According to ML-r2SCAN, Ba₅MnO₁₂Ta₂ (P2₁2₁2₁) has a Fröhlich α (electrons) of 9.4.
According to ML-r2SCAN, Sr5Mg5S4N4 (Pna21) has a Fröhlich α (electrons) of 1.50.
According to ML-r2SCAN, NH4LiBeF4 (Pna21) has a Fröhlich α (electrons) of 4.7.
According to ML-r2SCAN, Ca3Sc2P4 (C2/c) has a Fröhlich α (electrons) of 1.84.
At the ML-r2SCAN level, HRb₂S₄SbZn (P1̄) shows a Fröhlich α (electrons) of 3.13.
At the ML-r2SCAN+rVV10 and r2SCAN level, disilicon trioxide (R3̄) shows a Fröhlich α (electrons) of 2.57.
At the ML-r2SCAN level, GeO₃Rb₂ (C2/m) shows a Fröhlich α (electrons) of 3.45.
According to ML-r2SCAN, Ag₃Mg₂O₆Sb (P3₁12) has a Fröhlich α (electrons) of 0.83.
At the ML-r2SCAN level, NaSr3SbTe6 (R-3c) shows a Fröhlich α (electrons) of 0.89.
According to ML-r2SCAN+rVV10 and r2SCAN, Cl₄O₄Rb₆ReTl (Ima2) has a Fröhlich α (electrons) of 10.5.
At the ML-r2SCAN+rVV10 and r2SCAN level, Se₉Sr₆Te₃Tl₄ (P1̄) shows a Fröhlich α (electrons) of 1.51.
At the ML-r2SCAN level, Sr2IrTaO6 (Fm-3m) shows a Fröhlich α (electrons) of 1.55.
At the ML-r2SCAN+rVV10 and r2SCAN level, InK₂NaP₂ (Ibam) shows a Fröhlich α (electrons) of 0.83.
According to ML-r2SCAN, CdHgS₂ (Pmn2₁) has a Fröhlich α (electrons) of 0.45.
According to ML-r2SCAN, N₇NaP₄ (C2/c) has a Fröhlich α (electrons) of 1.78.
According to ML-r2SCAN, CuGaOTe (P2₁/c) has a Fröhlich α (electrons) of 0.47.